| Crystal | Symmetry | Case | Method | Remark | Result |
|---|---|---|---|---|---|
| K(110) on Sc2Si2O7(110) (thortveitite structure) | - | - | ML-r²SCAN+rVV10 | this method failed a lab check | contact angle 5 ° |
| glassy SiO2-B2O3-MgO (molar ratio 86.3:5.3:8.4) | - | - | ML-r²SCAN+rVV10 | a learned potential made the glass | mean bond distance 1.630 Å |
| Ag2Ba2SeSF2 | P4mm | - | ML-r2SCAN | - | binding energy of the hole polaron 116 meV |
| FeRhAgO4 | C2/m | - | ML-r2SCAN | - | Weiss constant θ 12 K |
| orthorhombic Ag3Sn(001)/tetragonal KInTe2(100) interface | - | - | ML-r²SCAN+rVV10 with HSE06 band edges | this method failed a lab check | Φ_Bp 1.45 eV |
| Au5Bi2Zn3Al3 | P-3 | - | ML-r2SCAN | - | −Re(ε)/Im(ε) at a wavelength of 633 nm 0.50 |
| Mg2VCo9 | P4/mmm | - | ML-r2SCAN | - | width of the hyperbolic frequency range 0.000 eV |
| Al5FeIrBa | Imm2 | - | ML-r2SCAN | - | daylight transmittance of a 10 nm film 30.7 % |
| WSeS | P-6m2 | absolute temperature 300 K | ML-r²SCAN+rVV10 | - | κ_L 76 W m⁻¹ K⁻¹ |
| Y4CuSr2Ge3 | Immm | - | ML-r2SCAN | - | density ρ 4.96 g cm⁻³ |
| Hg3Cu3FeV2O10 | I4/mmm | - | ML-r²SCAN+U | - | magnetization 0.002 T |
| TaAgS3 | Cmmm | - | ML-r2SCAN | - | vibrational contribution to the free energy at 50 K 38.0 meV atom⁻¹ |
| Mn2Ce2La2As4O19 | P-3m1 | - | ML-r²SCAN+U shifted to the HSE06 gap | - | long-wavelength limit of the optical refractive index n_∞ 1.95 |
| Sn4PtCr | I422 | - | ML-r2SCAN | probably metallic, and in good metals electrons carry most of the heat | minimal lattice thermal conductivity (k_min) 0.588 W m⁻¹ K⁻¹ |
| CaMn2V3As6O24 | Cmcm | - | ML-r²SCAN+U | - | splitting between the top valence band and the next same-spin band 0.005 eV |
| Ir4ThLi | F-43m | - | ML-r2SCAN | - | Im ε_inter at ħω = 1.5 eV 46.8 |
| non-crystalline Fe90B8Ga2 | - | - | ML-r2SCAN | a learned potential made the glass | mean number of nearest neighbours 12.5 |
| Pt2Ni3Si2 | C2/m | - | ML-r2SCAN | - | K/G 3.50 |
| Y3Ga5 | Pnma | - | ML-r2SCAN | - | longitudinal wave speed c_L 4.57 km/s |
| CoK3O2 | P42/mnm | - | ML-r2SCAN | - | estimated derivative of the smallest direct gap with respect to ln V -1.13 eV |
| In2Ca2BaGe2 | Immm | - | ML-r2SCAN | - | Im ε_inter at ħω = 1 eV 9.9 |
| Rh2NiIn3Hf9Y6 | R-3m | - | ML-r2SCAN | - | reflectivity for light of wavelength 650 nm 54.1 % |
| Mn3Cs3H2Se6S6 | C2 | - | ML-r2SCAN | - | magnetization 0.011 T |
| MnZn2O4 | Cmmm | - | ML-r²SCAN+U and HSE06 | - | RI 2.24 |
| SnCdCu2Te3Se | Cm | - | ML-r²SCAN+rVV10 and r²SCAN | - | hydrostatic d coefficient magnitude 0.52 pC/N |
| Nb2ZrO7 | P-1 | - | ML-r2SCAN | - | mean atomic volume 12.7 Å³/atom |
| orthorhombic Sc2Se3(001) covered by mullite-type Bi2Al4O9(010) | - | - | ML-r²SCAN+rVV10 | - | d_min (film–substrate) 2.04 Å |
| Be2Y2SiO7 | P21 | - | ML-r2SCAN | - | transverse acoustic velocity 4.63 km/s |
| Ti3BrO | I4/mmm | - | ML-r2SCAN | - | Im ε_inter at ħω = 3 eV 11.2 |
| YRh4Zn2Cu | R-3m | - | ML-r2SCAN | - | wavelength of the reflectance dip 543 nm |
| Au3Pt4Zr2 | C2/m | - | ML-r2SCAN | - | Im ε_inter at ħω = 1 eV 28.4 |
| Bi4Sb2N2Se | P4/nmm | - | ML-r²SCAN+rVV10 | - | Young modulus 63 GPa |